ML-r²SCAN+U predicts that the (101) surface of CaCrP2O7 [P-1] (from the bulk band edges) has an ionization energy of 5.22 eV. an ML model of the study of adsorption in HSE06 (starting from r²SCAN's structures) predicts that Pb2Nb15O32(0001) [R-3, no. 148] has an OH adsorption energy (HSE06) of -0.85 eV. ML-hybrid DFT (HSE06) gives GdAgTiO4(100) [P4/nmm, no. 129] (from the bulk band edges) an ionization energy of 6.15 eV. ML-r²SCAN+rVV10 predicts that HgCd3As2Br2(001) [Pmma, no. 51] has an ionization energy of 5.90 eV.